Machine-learning estimates, not calculations

SrHg(110) [Pm-3m]/NbTe4(100) [P4/mcc] junction | estimated r²SCAN+rVV10 | interface separation energy: 1.3 J/m^2
ZrSiS(001) [P4/nmm]/BaO(100) [Fm-3m] junction | estimated r²SCAN+rVV10 (remark: this method failed a lab check: work of separation) | interface separation energy: 0.51 J/m^2
In(101) [I4/mmm]/Na(100) [Im-3m] junction | estimated r²SCAN+rVV10 | interface separation energy: 0.84 J/m^2
P21/c Pd7Se2(001) on R-3c Zr3O(10-11) | estimated r²SCAN+rVV10 | interface separation energy: 4.29 J/m^2